To the reader: each result here is what a machine-learned model estimates the named functional would give, not a calculation or measurement. Some random noise has been added.

Going by ML-predicted HSE06, the pair binding strength (energy by which the neutral pair lies below its separate neutral constituents) for a single O atom replacing Si and an interstitial Zn atom on neighbouring sites in SiGe should be about 2.9 eV.
ML-predicted r2SCAN+rVV10 | Sb(0001) on Si-ended W5Si3(110) (W5Si3 structure) with Mn impurities at 8.2e14 cm⁻² where the two meet (remark: this method has passed no lab check, and failed one on pairs that react) | relaxed interfacial work of separation | about 2.6 J/m²
The ML-predicted HSE06 value of the overall binding energy for a monovacancy with two Be and one As substituted in its first shell in Ge (remark: all defects neutral) is about 3.0 eV.
If you need the neutral complex binding energy for the Bi_O substitutional defect as a nearest neighbour of one Li atom in an interstitial position in rutile GeO2, ML-predicted HSE06 gives 0.71 eV.
Based on ML-predicted HSE06, the neutral complex binding energy for SiGe with interstitial Li sitting right next to the N interstitial is estimated at 1.4 eV.
ML-predicted r2SCAN puts the interfacial segregation energy (energy at the preferred interface site, taking the semiconductor interior as zero) for Al on the Si sublattice where alpha-FeSi2 meets SiGe(001) (remark: an idealized interface) at -1.2 eV.
The ML-predicted HSE06 functional places the interstitial trapping energy (energy before capture minus energy after, neutral charge states throughout) for the vacancy-dopant cluster As3V in silicon after capturing an extra Ni atom between lattice sites at 2.5 eV.
Here the neutral complex binding energy for N at a site normally held by Ge and the Pt_i defect in adjacent positions in the SiGe lattice is given by ML-predicted HSE06 as 1.9 eV.
[ML-predicted r2SCAN] The segregation energy (final minus initial energy as the dopant leaves the semiconductor interior for the best interface site) for an extra vanadium atom between lattice sites at the boundary between Si(111) and a film of CaAl2 (remark: an idealized interface) is -1.5 eV.
In the case of the complex formed when an extra Ni atom between lattice sites joins the MgV complex in Ge, the sequential binding energy (energy with which the preformed neutral cluster holds one further neutral interstitial) from ML-predicted HSE06 is about 1.7 eV.
We report the ML-predicted r2SCAN separation energy per unit area (after relaxation, impurity kept on the side that minimizes the energy) for the NiAl(110)/β-YF3-type YF3(010) interface after the addition of 0.56 ML of Zr (remark: not checked against measurements) as 0.9 J/m².
According to ML-predicted HSE06, the pair binding strength (energy by which the neutral pair lies below its separate neutral constituents) for S on the Si sublattice next to substitutional Ge on the Si site in silicon equals 0.3 eV.
Result for an extra Co atom between lattice sites and one Zn atom in an interstitial position on neighbouring sites in Ga2O3 (C2/m), ML-predicted HSE06 level, pair binding energy (neutral charge states, negative if unbound): -0.06 eV.
